Rough figures, taken from calculations and perturbed at random

Within approximate HSE06, a complex of a Mg_Hf substitution and a Cu atom at an interstitial site in monoclinic HfO2 is found to have a (-1/-3) level measured from the valence band maximum of 5.16 eV.